# Estimates from a network trained on simulations for materials that may not exist

Crystal & Space group & Theory & Result \\
\hline
Ba3HfMg4MnPt4 & Cmmm & ML-r2SCAN meta-GGA & interband ε2 (0.5 eV) 56 \\
tetragonal scandium ruthenium germanide Sc$_{3}$Ru$_{2}$Ge & P4/mmm & ML-r2SCAN meta-GGA & universal anisotropy index 0.27 \\